Surrogate-model predictions

monoclinic HfO2, Zr on the Hf site beside Se at an O site
functional: ML-estimated HSE06
complex binding energy with E_F at mid-gap: 0.06 eV

sinoite (Si2N2O), nearest-neighbor pair of substitutional Nb on the Si sublattice and substitutional Cl on the N sublattice
functional: estimated HSE06
binding energy (positive if they attract) (Fermi level at the valence band's top): -0.85 eV

θ-Al2O3 (C2/m), substitutional C on the O sublattice paired with a C interstitial
functional: ML-predicted HSE06
remark: shallow levels aren't counted
+1/0 thermodynamic level (from VBM): 3.11 eV

Ag (Fm-3m), vacancy-mediated Zr diffusion, fcc, on Ag's site, paired with a vacancy of Ag
functional: ML-estimated r2SCAN
activation energy for migration: 0.72 eV

rutile SnO2 (P42/mnm), 1NN complex of the C_O substitutional defect with an extra H atom between lattice sites
functional: ML-predicted HSE06
stabilization energy of the pair in C_O(+4) + H_i(+1) → C_O–H_i(+5): -1.11 eV

diamond cubic Si (Fd-3m), Ag on Si's site next to interstitial Mn
functional: ML-estimated HSE06
remark: shallow levels aren't counted
E(0/-1) − E_VBM: 0.97 eV

2H-AlN, first-neighbour pair formed by a single Be interstitial and Si substituting for Al
functional: ML-HSE06
fixed-charge binding energy (q = +3): -1.16 eV

cuprite Cu2O, Li_Cu-Y_Cu complex
functional: surrogate HSE06
stabilization energy of the pair in Li_Cu(0) + Y_Cu(0) → Li_Cu–Y_Cu(0): 0.18 eV